These calculated values have been blurred a little, so none is exact.

Property: change in electron Schottky barrier height; system: Sb_Ge at the a-Ti0.50(Si,Ge)0.50/Si0.5Ge0.5 contact (plane 4, site 4, 3 Ge + 1 Si neighbours, sample 2); approximate r²SCAN (VASP, relaxed, spin orbit: False) value: about -0.58 eV.
Property: energy at an interstitial site in the interface with respect to the main interfacial site; system: interstitial H at the Si0.75Ge0.25/Si(110) interface (1.19 × 10¹⁴ atoms per square centimeter) (remark: the alloy is an ordered stand-in); approximate r²SCAN value: -0.06 eV.
Checked the approximate HSE06 ΔE_seg (bulk Si → interface) for substitutional S on Ge or Si sites at the Si0.75Ge0.25/Si(110) interface (1.19 × 10¹⁴ atoms per square centimeter) (remark: the alloy is an ordered stand-in) and got about -0.06 eV.
With exchange and correlation described by approximate r²SCAN, the lowest calculated energy vs. the NN pair (charge 0, separation 3.85 Å) for Sn on a lattice site paired with Sn on a lattice site in diamond cubic Si is about -0.05 eV.
For the junction between InAlSb (In fraction 0.0625) and InGaSb (In fraction 0.25), pseudomorphic on Al0.9375Ga0.0625Sb(001), we find the approximate HSE06 + spin-orbit coupling VBO (In0.0625Al0.9375Sb − In0.25Ga0.75Sb) to be -0.48 eV.
